Output of a DFT surrogate (not calculations):

ordered Ba₀.₅Sr₀.₅Mg₀.₅Hg₀.₅F₄ (I4̄) by ML-r²SCAN shifted to the HSE06 gap => threshold energy for direct absorption of 1 per micrometer 5.88 eV
Al₆H₇ClV₂O₂ (Imma) by ML-r²SCAN+rVV10 shifted to the HSE06 gap => threshold energy for direct absorption of 1 per micrometer 1.78 eV
B₂FeCrO₆ (P2₁2₁2) by ML-r²SCAN+U shifted to the HSE06 gap => threshold energy for direct absorption of 1 per micrometer 3.29 eV
Cs₄As₂O₇ (C2/m) by ML-r²SCAN shifted to the HSE06 gap => threshold energy for direct absorption of 1 per micrometer 5.99 eV
KAgCrO₄ (P2₁/m) by ML-r²SCAN shifted to the HSE06 gap => threshold energy for direct absorption of 1 per micrometer 3.30 eV
La₂ZnMnO₆ (C2/m) by ML-r²SCAN+U shifted to the HSE06 gap => threshold energy for direct absorption of 1 per micrometer 3.84 eV
KIF₄ (potassium tetrafluoroiodate) (I4/mcm) by ML-r²SCAN shifted to the HSE06 gap => threshold energy for direct absorption of 1 per micrometer 5.35 eV
Cs₂Sr₂TeBr₄ (R3̄c) by ML-r²SCAN+rVV10 shifted to the HSE06 gap => threshold energy for direct absorption of 1 per micrometer 3.88 eV
Ba₃Sr₂(AlO₃)₃Cl (C222₁) by ML-r²SCAN shifted to the HSE06 gap+SOC => threshold energy for direct absorption of 1 per micrometer 5.75 eV
ordered Rb₀.₅Li₀.₅Br₀.₅Cl₁.₅ (Ama2) by ML-r²SCAN+rVV10 shifted to the HSE06 gap => threshold energy for direct absorption of 1 per micrometer 3.55 eV
Th₂Ni₂InBi (I4̄2d) by ML-r²SCAN shifted to the HSE06 gap => threshold energy for direct absorption of 1 per micrometer 0.68 eV
Na₄Al₃Ge₃O₁₂Br (P3̄m1) by ML-r²SCAN shifted to the HSE06 gap => threshold energy for direct absorption of 1 per micrometer 5.39 eV
Mn₄Fe₂Si₃O₁₅ (C2) by ML-r²SCAN+U shifted to the HSE06 gap => threshold energy for direct absorption of 1 per micrometer 2.40 eV
LiW3O8 (C2/m) by ML-r²SCAN+U shifted to the HSE06 gap => threshold energy for direct absorption of 1 per micrometer 1.72 eV
ordered Rb₂Sn₀.₅Si₀.₅Se₃ (Cm) by ML-r²SCAN+rVV10 shifted to the HSE06 gap => threshold energy for direct absorption of 1 per micrometer 2.98 eV
CoCr₃Cl₁₂ (R3̄) by ML-r²SCAN+U+rVV10 shifted to the HSE06 gap => threshold energy for direct absorption of 1 per micrometer 2.69 eV
K2CuRhF6 (Fm-3m) by ML-r²SCAN shifted to the HSE06 gap => threshold energy for direct absorption of 1 per micrometer 1.90 eV
HgNpTeI (P3m1) by ML-r²SCAN+rVV10 shifted to the HSE06 gap => threshold energy for direct absorption of 1 per micrometer 1.86 eV
Ba₆AsSe₃S₂ (C2/m) by ML-r²SCAN+rVV10 shifted to the HSE06 gap => threshold energy for direct absorption of 1 per micrometer 1.21 eV
RbSrPaSe₄ (I4mm) by ML-r²SCAN+rVV10 shifted to the HSE06 gap => threshold energy for direct absorption of 1 per micrometer 2.32 eV
CaBiAlS₄ (P2₁/m) by ML-r²SCAN+rVV10 shifted to the HSE06 gap => threshold energy for direct absorption of 1 per micrometer 2.86 eV
PuCu₂Hg₂I₄O₁₇ (P2₁/m) by ML-r²SCAN+rVV10 shifted to the HSE06 gap => threshold energy for direct absorption of 1 per micrometer 3.27 eV
Ba₅CaSc₂MnIn₂Te₁₃ (Cm) by ML-r²SCAN+rVV10 shifted to the HSE06 gap => threshold energy for direct absorption of 1 per micrometer 1.77 eV
K2W2O7 (P-1) by ML-r²SCAN shifted to the HSE06 gap => threshold energy for direct absorption of 1 per micrometer 5.17 eV